Estimates for ideal, clean interfaces

crystal  functional  remark  result
Li2CeP2(0001)/Sn2S3(001) interface  ML-predicted r2SCAN+rVV10  -  work of separation (WoS) 0.41 J/m²
WC(11-20)/CuBr(110) interface  ML-predicted r2SCAN+rVV10  this method failed a lab check: work of separation  work of separation (WoS) 1.69 J/m²
CaF2(111)/RbLuS2(0001) interface  ML-predicted r2SCAN+rVV10  -  work of separation (WoS) 0.19 J/m²
Hf3AlN(021)/HfSi(001) interface  ML-predicted r2SCAN+rVV10  -  work of separation (WoS) 3.28 J/m²
bcc W(110)/ThCl4(101) interface  ML-predicted r2SCAN+rVV10  this method failed a lab check: work of separation  work of separation (WoS) 0.7 J/m²
Fe(110)/NiSb(10-10) interface  ML-predicted r2SCAN+rVV10  -  work of separation (WoS) 2.33 J/m²
ScRh3(111)/YIr2(111) interface  ML-predicted r2SCAN+rVV10  -  work of separation (WoS) 4.41 J/m²
P6/mmm YCo5(10-10) on Fm-3m Ag(111)  ML-predicted r2SCAN+rVV10  -  work of separation (WoS) 2.56 J/m²
CaMg2Bi2(0001)/InSb(111)B interface  ML-predicted r2SCAN+rVV10  -  work of separation (WoS) 1 J/m²
La2O2S(01-11)/NaLuS2(10-14) interface  ML-predicted r2SCAN+rVV10  -  work of separation (WoS) 1.21 J/m²
TmAu(110)/RbNdSe2(10-11) interface  ML-predicted r2SCAN+rVV10  this method failed a lab check: work of separation  work of separation (WoS) 0.97 J/m²
BaCu2Se2(001)/AlN(10-10) interface  ML-predicted r2SCAN+rVV10  -  work of separation (WoS) 1.52 J/m²
Cs(110)/Cu(111) interface  ML-predicted r2SCAN+rVV10  -  work of separation (WoS) 0.96 J/m²
I-42m Cu2CdGeSe4(103) on R-3m Ba3P2O8(01-15)  ML-predicted r2SCAN+rVV10  -  work of separation (WoS) 0.73 J/m²
monoclinic HfZrO4(001) [ferroelectric hafnia (100)]/GaF3(01-12) interface  ML-predicted r2SCAN+rVV10  -  work of separation (WoS) 1.96 J/m²
OsAs2(101)/AlInAs2(100) [zincblende (110)] interface  ML-predicted r2SCAN+rVV10  -  work of separation (WoS) 1.58 J/m²
Ag(110)/Au(111) interface  ML-predicted r2SCAN+rVV10  -  work of separation (WoS) 2.14 J/m²
Fe(110)/Li(100) interface  ML-predicted r2SCAN+rVV10  -  work of separation (WoS) 2.45 J/m²
Lu(10-11)/TiSi2(021) [Cmcm] interface  ML-predicted r2SCAN+rVV10  -  work of separation (WoS) 3.29 J/m²
VTc(110)/Ti5Al2C3(0001) interface  ML-predicted r2SCAN+rVV10  -  work of separation (WoS) 5.08 J/m²
Zn(0001)/Tm(0001) interface  ML-predicted r2SCAN+rVV10  -  work of separation (WoS) 2.57 J/m²
ZrRh3(100)/Ir2Si(100) interface  ML-predicted r2SCAN+rVV10  -  work of separation (WoS) 4.91 J/m²
PrMg(100)/YB6(110) interface  ML-predicted r2SCAN+rVV10  -  work of separation (WoS) 3.29 J/m²
PdCu3(111)/TiS2(0001) interface  ML-predicted r2SCAN+rVV10  this method failed a lab check: work of separation  work of separation (WoS) 1.5 J/m²
TiSi2(111) (C49 type) with an In(101) overlayer  ML-predicted r2SCAN+rVV10  this method has passed no lab check, and failed one on pairs that react  interfacial cleavage energy 1.35 J/m²
ZrIr3(100)/YMg(111) interface  ML-predicted r2SCAN+rVV10  -  work of separation (WoS) 4.15 J/m²
Nb3Au(110)/YbIn(110) interface  ML-predicted r2SCAN+rVV10  -  work of separation (WoS) 3.04 J/m²
Zr2InN(0001)/BaMgF4(010) interface  ML-predicted r2SCAN+rVV10  this method failed a lab check: work of separation  work of separation (WoS) 0.48 J/m²
IrGe(101)/TaSb2(001) interface  ML-predicted r2SCAN+rVV10  -  work of separation (WoS) 3.03 J/m²
CoPt(001)/Ca3SnO(100) interface  ML-predicted r2SCAN+rVV10  this method failed a lab check: work of separation  work of separation (WoS) 1.41 J/m²
Fm-3m Pt(111) on F-43m NiMnSb(110)  ML-predicted r2SCAN+rVV10  -  work of separation (WoS) 3.64 J/m²
P4/mmm MnIr(112) on C2/m CuAl(001)  ML-predicted r2SCAN+rVV10  -  work of separation (WoS) 3.72 J/m²